ML estimates for known or invented materials (not first-principles results)

Ca$_{3}$Au$_{4}$Zn$_{4}$ intermetallic (Immm), neutral $\mathrm{V_{Ca}}$ defect, Ca-rich chemical potentials | ML-r²SCAN | E$_{f}$: 2.69 eV
indium vanadium oxide In$_{3}$V$_{8}$O$_{17}$ (C2/m), neutral $\mathrm{v_{O}}$ defect, O-rich chemical potentials | ML-r²SCAN | E$_{f}$: 4.18 eV
NaTl3Ag2Mg2Cd2S10 (C222), neutral Ag vacancy, Ag-rich | ML-r²SCAN | E$_{f}$: 1.45 eV
GdSrCsP$_{4}$O$_{14}$ (P-3m1), neutral $\mathrm{V_{Cs}}$ defect, Cs-rich chemical potentials | ML-r²SCAN | E$_{f}$: 6.31 eV
PaMg2In (Fm-3m), neutral In vacancy, In-rich | ML-r²SCAN | E$_{f}$: 2.22 eV
scandium palladium antimonide Sc$_{2}$Pd$_{5}$Sb$_{3}$ (Cmc2$_{1}$), neutral $\mathrm{V_{Sc}}$ defect, Sc-rich chemical potentials | ML-r²SCAN | E$_{f}$: 2.71 eV
scandium zinc cadmium sulfide Sc$_{8}$Zn$_{3}$CdS$_{16}$ (C2), neutral $\mathrm{V_{S}}$ defect, S-rich chemical potentials | ML-r²SCAN | E$_{f}$: 3.42 eV
TaAl$_{2}$ intermetallic (P6$_{3}$/mmc), neutral $\mathrm{V_{Al}}$ defect, Al-rich chemical potentials | ML-r²SCAN | E$_{f}$: 0.87 eV
barium yttrium telluride BaY$_{2}$Te$_{4}$ (P1), neutral $\mathrm{V_{Te}}$ defect, Te-rich chemical potentials | ML-r2SCAN+rVV10 | E$_{f}$: 3.77 eV
Ni$_{4}$BeGe$_{2}$P (Cmmm), neutral $\mathrm{V_{Ni}}$ defect, Ni-rich chemical potentials | ML-r²SCAN | E$_{f}$: 0.91 eV
YSiAl (Pnma), neutral $\mathrm{V_{Y}}$ defect, Y-rich chemical potentials | ML-r²SCAN | E$_{f}$: 3.22 eV
Sr$_{2}$Ge$_{3}$O$_{8}$ (C2/m), neutral $\mathrm{V_{O}}$ defect, O-rich chemical potentials | ML-r²SCAN | E$_{f}$: 4.59 eV
yttrium molybdenum oxide Y$_{6}$MoO$_{12}$ (R-3), neutral $\mathrm{V_{Mo}}$ defect, Mo-rich chemical potentials | ML-r²SCAN | E$_{f}$: 14.95 eV
strontium copper oxide SrCu$_{2}$O$_{2}$ (I4$_{1}$/amd), neutral $\mathrm{V_{Sr}}$ defect, Sr-rich chemical potentials | ML-r²SCAN | E$_{f}$: 5.50 eV
Y$_{3}$CaO$_{2}$N$_{2}$ (I4/mmm), neutral $\mathrm{V_{O}}$ defect, O-rich chemical potentials | ML-r²SCAN | E$_{f}$: 7.05 eV
strontium bismuth rhenium selenide SrBi$_{4}$Re$_{2}$Se$_{8}$ (P-1), neutral $\mathrm{V_{Se}}$ defect, Se-rich chemical potentials | ML-r²SCAN | E$_{f}$: 2.20 eV
Y$_{2}$Sc$_{2}$Si$_{3}$Ir$_{4}$Au (P-3m1), neutral $\mathrm{V_{Ir}}$ defect, Ir-rich chemical potentials | ML-r²SCAN | E$_{f}$: 1.69 eV
titanium nickel oxide TiNi$_{4}$O$_{8}$ (R-3m), neutral $\mathrm{V_{Ti}}$ defect, Ti-rich chemical potentials | ML-r2SCAN+U | E$_{f}$: 11.73 eV
CeRhMg (Pnma), neutral Mg vacancy, Mg-rich | ML-r²SCAN | E$_{f}$: 1.61 eV
silver zinc chromium oxide AgZn$_{6}$Cr$_{17}$O$_{32}$ (P-4m2), neutral $\mathrm{V_{O}}$ defect, O-rich chemical potentials | ML-r²SCAN | E$_{f}$: 4.38 eV
In$_{2}$Ba$_{4}$Te$_{2}$Se$_{5}$ (P4/mbm), neutral $\mathrm{V_{Se}}$ defect, Se-rich chemical potentials | ML-r²SCAN | E$_{f}$: 2.39 eV
niobium cobalt boride NbCo$_{2}$B (P2$_{1}$/c), neutral $\mathrm{V_{B}}$ defect, B-rich chemical potentials | ML-r²SCAN | E$_{f}$: 2.42 eV
Ti$_{3}$Mo$_{2}$Al$_{18}$ intermetallic (Fd-3m), neutral $\mathrm{V_{Ti}}$ defect, Ti-rich chemical potentials | ML-r²SCAN | E$_{f}$: 2.12 eV
NaSi$_{2}$P$_{3}$ (C2/c), neutral $\mathrm{V_{Na}}$ defect, Na-rich chemical potentials | ML-r²SCAN | E$_{f}$: 2.47 eV
Cu2AuGa (P4/mmm), neutral Au vacancy, Au-rich | ML-r²SCAN | E$_{f}$: 0.72 eV
La$_{3}$Pt$_{3}$Bi$_{4}$ intermetallic (I-43d), neutral $\mathrm{V_{Pt}}$ defect, Pt-rich chemical potentials | ML-r2SCAN+rVV10 | E$_{f}$: 0.96 eV
barium manganese titanium oxide Ba$_{2}$MnTiO$_{6}$ (R-3m), neutral $\mathrm{V_{O}}$ defect, O-rich chemical potentials | ML-r²SCAN | E$_{f}$: 3.21 eV
Se$_{2}$MgSnS$_{4}$ (R-3), neutral $\mathrm{V_{Se}}$ defect, Se-rich chemical potentials | ML-r²SCAN | E$_{f}$: 0.80 eV
potassium zirconium oxide K$_{2}$Zr$_{6}$O$_{13}$ (C2/m), neutral $\mathrm{V_{O}}$ defect, O-rich chemical potentials | ML-r²SCAN | E$_{f}$: 6.34 eV
LaPtCd intermetallic (Pnma), neutral $\mathrm{V_{La}}$ defect, La-rich chemical potentials | ML-r²SCAN | E$_{f}$: 3.36 eV
Fe$_{5}$Pb$_{3}$ intermetallic (C2/c), neutral $\mathrm{V_{Fe}}$ defect, Fe-rich chemical potentials | ML-r²SCAN | E$_{f}$: 0.32 eV
Ti$_{4}$PSe$_{5}$ (P-1), neutral $\mathrm{V_{P}}$ defect, P-rich chemical potentials | ML-r²SCAN | E$_{f}$: 3.32 eV